Within ML-DFT-HSE06, a Na3ScS3(10-2) slab in P21/c (from the bulk band edges) is found to have an IP of 5.3 eV.

Within ML-DFT-HSE06, a bismuth sesquioxide(110) slab in Pccn (from the bulk band edges) is found to have an IP of 5.7 eV.

Within ML-DFT-HSE06, the (0001) surface of LiSi5C5 in P3m1 (from the bulk band edges) is found to have an IP of 3.2 eV.

The (010) surface of Pr3IrO7 in Cmcm (from the bulk band edges) was studied in ML-DFT-r2SCAN (remark: 4f levels left out), where its IP equals 4.2 eV.

a Ba3Fe2O6(001) slab in I4/mmm (from the bulk band edges) was studied in ML-r2SCAN+U, where its IP equals 3.8 eV.

The (110) surface of Y7GaO12 in C2/c (from the bulk band edges) was studied in ML-DFT-HSE06, where its IP equals 6.1 eV.

Within ML-r2SCAN+rVV10, a C4H3KO4(110) slab in Pbcm (from the bulk band edges) is found to have an IP of 5.9 eV.

Within ML-DFT-HSE06, a Rb2TlNpO6(104) slab in I4/mmm (from the bulk band edges) is found to have an IP of 6.5 eV.

Within ML-DFT-HSE06, a lutetium trichloride(10-14) slab in P-3c1 (from the bulk band edges) is found to have an IP of 9.1 eV.

a Na5ICl4(01-12) slab in R-3m (from the bulk band edges) was studied in ML-DFT-HSE06, where its IP equals 5.7 eV.

Within ML-DFT-r2SCAN, a cadmium pyrovanadate(10-1) slab in C2/c (from the bulk band edges) is found to have an IP of 7.5 eV.

Within ML-DFT-HSE06, a (H3O)Al(H5O2)F5·2H2O(010) slab in Pc (from the bulk band edges) is found to have an IP of 9.6 eV.

Within ML-DFT-r2SCAN, a BaCa2MoN4(11-1) slab in C2/c (from the bulk band edges) is found to have an IP of 2.7 eV.

A (001) slab of Ba3O2(SO4) in Cmc21 (from the bulk band edges) was studied in ML-DFT-r2SCAN, where its IP equals 3.5 eV.

Within ML-DFT-r2SCAN, an InSCP(21-31) slab in P63mc (from the bulk band edges) is found to have an IP of 5.4 eV.

an Ag2HgGeS4(120) slab in P-1 (from the bulk band edges) was studied in ML-DFT-HSE06, where its IP equals 6.4 eV.